Crystal & Space group & Case & Method & Remark & Result \\
\hline
LiAlS2 & I-42d & Cl on S's site & ML-r2SCAN+rVV10 with HSE06 band edges & further charges may be stable & transition level above valence band (0/-1) 3.95 eV \\
rhombohedral Ni$_{3}$Mn$_{3}$V$_{4}$O$_{16}$ & R32 & - & ML-r2SCAN+U & - & hole mass 8.3 m_e \\
MoB/InGaP$_{2}$ (001) metal-semiconductor junction & - & - & ML-r²SCAN & - & interface energy 1.54 J/m² \\
Na2CrF4 & P21/c & - & ML-r2SCAN+U & without LO-TO splitting & highest zone-center phonon 506 cm⁻¹ \\
orthorhombic ordered Ba$_{1.5}$Sr$_{1.5}$Cu$_{4}$Bi$_{2}$P$_{2}$ & Pmm2 & - & ML-r2SCAN+rVV10 & - & plasma frequency 2.92 eV \\
LaPb3 on AlP(110) & - & - & ML-r2SCAN with HSE06 band edges & this method failed a lab check & electron barrier 0.76 eV \\
tetragonal Ca$_{6}$Hf$_{3}$Zr$_{3}$Co$_{3}$Ni$_{3}$Sn$_{2}$ & P4/nmm & - & ML-r²SCAN & - & bulk modulus 60 GPa \\
tetragonal Hg$_{2}$AuAlS$_{4}$ & I$\bar{4}$2m & - & ML-r²SCAN & - & formation energy -0.46 eV per atom \\
amorphous Ga$_{18}$Ge$_{16}$Se$_{66}$ & - & - & ML-r2SCAN+rVV10 & a learned potential made the glass & formation energy -0.35 eV/atom \\
CaMg2N2 & P-3m1 & Si on N's site, in the growth that favours it most & ML-r2SCAN with HSE06 band edges & further charges may be stable & formation energy with Fermi level in mid gap 4.88 eV \\
RbMgF3 & P63/mmc & Fe on F's site & ML-HSE06 & further charges may be stable & transition level above valence band (0/-1) 7.00 eV \\
Er2(SO4)3 & Pbcn & (110) surface, from the bulk band edges & ML-r²SCAN & 4f levels left out & ionization energy 8.74 eV \\
Rb2Sn(ClO3)6 & Cc & - & ML-HSE06 & - & electronic permittivity 2.44 \\
PbZrO$_{3}$–La$_{0.5}$Bi$_{0.5}$YO$_{3}$ heterointerface (substrate: BaSn$_{0.5}$Ti$_{0.5}$O$_{3}$(001)) & - & - & an ML model of a dielectric-dependent hybrid + SOC & this method failed a lab check & hole barrier from the first layer into the second -0.14 eV \\
rhombohedral Rb$_{4}$H(01$\bar{1}$5) slab & R$\bar{3}$m & - & ML-r²SCAN & - & work function 1.99 eV \\
amorphous As$_{14}$Ge$_{26}$Se$_{44}$Te$_{16}$ & - & - & ML-r2SCAN+D3 & a learned potential made the glass & formation energy -0.07 eV/atom \\
monoclinic RbZr$_{5}$S$_{8}$ & C2/m & - & ML-r²SCAN & - & predicted band gap 0.00 eV \\
tetragonal BaPd$_{2}$InSb & P4/nmm & - & ML-r²SCAN & - & predicted band gap 0.00 eV \\
tetragonal Hf$_{6}$Zr$_{3}$Ge$_{2}$N$_{14}$(201) slab & P4$_{2}$/mmc & - & ML-r²SCAN & - & surface energy 1.59 J/m² \\
Mo2Ni3Ge & P63/mmc & (10-10) surface & ML-r²SCAN & - & work function 4.75 eV \\
monoclinic Zr$_{2}$CuP(001) slab & P2$_{1}$/m & - & ML-r²SCAN & - & surface energy 1.91 J/m² \\
TaSi$_{2}$ (10$\bar{1}$0) [P6$_{4}$22] deposited on CdCN$_{2}$ (11$\bar{2}$0) [R$\bar{3}$m] & - & - & ML-r2SCAN+rVV10 & this method failed a lab check & work of separation 1.87 J/m² \\
SrMgV2O7 & P21/c & - & ML-HSE06 & - & electronic permittivity 3.28 \\
HfNi$_{2}$Si$_{2}$/AlGaN$_{2}$ (10$\bar{1}$0) metal-semiconductor junction & - & - & ML-r2SCAN with HSE06 band edges & this method failed a lab check & electron barrier 1.29 eV \\